Predictions of a model fitted to DFT for real and hypothetical materials:

Calculations on Cl6NaO5Sm2SrY3 in Cm, #8 with ML-HSE yield a formation energy from the elements of -2.9 eV atom⁻¹.

Calculations on KV3MoSe2S6 in C2/m with ML-r²SCAN yield a formation energy from the elements of -1.1 eV atom⁻¹.

Calculations on FrGd2H2O2 in R-3m, #166 with ML-r²SCAN yield a formation energy from the elements of -1.9 eV atom⁻¹.

With ML-r²SCAN+rVV10, we obtain for C16H14N2O in P-1, #2 a formation energy from the elements of -0.1 eV atom⁻¹.